Note: every value here is a machine-learned estimate of the named method's result; none was calculated or measured. Some random noise has been added.

The value we adopt for the ML-predicted r2SCAN relaxed separation energy per unit area of an overlayer of Sn(100) on Ga2O3(100) (β-gallia structure) with Zr at a dose of 8.9e14 cm^-2 at the buried interface (remark: not checked against measurements) is about 2.16 J/m².
We consider VSi-ended V3Si(001) (A15 structure) coated with Ti(0001), with an amount of Cl equivalent to 1/2 ML at the boundary (remark: not checked against measurements), for which the ML-predicted r2SCAN work of separation (relaxed, with the impurity staying on whichever surface gives the lower energy) is about 0.6 J/m2.
Evaluating the interfacial segregation energy (energy at the preferred interface site, taking the semiconductor interior as zero) for Mg at a site normally held by Si at the junction of Nb3Ge and Si(001) (remark: an idealized interface) with ML-predicted r2SCAN gives about -2.8 eV.
For a system consisting of the Ir(111)/VN(001) (rock salt structure) interface with 0.21 ML of S (remark: not checked against measurements), the ML-predicted r2SCAN relaxed work of adhesion is 0.6 J/m2.
Method: ML-predicted HSE06; property: sequential binding energy (energy with which the preformed neutral cluster holds one further neutral interstitial); structure: one C atom in an interstitial position trapped by a dopant-vacancy complex of composition N4V in Si (Fd-3m); value: 1.7 eV.
The ML-predicted r2SCAN data give the relaxed work of separation for the Cr(110)/N-ended Ti3AlN(001) (antiperovskite structure) junction incorporating Ti impurities at 1.3e15 cm⁻² (remark: not checked against measurements) as about 3.6 J/m².
The ML-predicted HSE06 binding energy (separated minus paired, all defects neutral) for one S atom in place of a host O atom and Bi at a site normally held by O on neighbouring sites in anatase TiO2 is about 0.89 eV.
Density functional theory with ML-predicted r2SCAN puts the work of separation (relaxed, with the impurity staying on whichever surface gives the lower energy) for a film of Pd(001) on tugarinovite-type MoO2(100) with N at 2/3 monolayer coverage at the interface (remark: not checked against measurements) at 0.2 J/m².
The ML-predicted r2SCAN functional places the work of adhesion (energy per area to part the interface into relaxed surfaces, leaving the impurity where the energy is lower) for wurtzite-type ZnO(10-10) coated with Ag(001), with H at a coverage of 1/3 ML at the boundary (remark: not checked against measurements) at 0.8 J/m2.
Note on SiGe, ordered as zinc blende (the real alloy is random) with Au at a site normally held by Ge sitting right next to substitutional Li on the Si site (remark: all defects neutral): pair binding energy with ML-predicted HSE06 is about 1.37 eV.
ML-predicted HSE06 | Zr occupying one Ge site and vanadium on the Ge sublattice in adjacent positions in the germanium lattice | binding energy (energy released when two neutral defects form a neutral pair) | about 1.84 eV
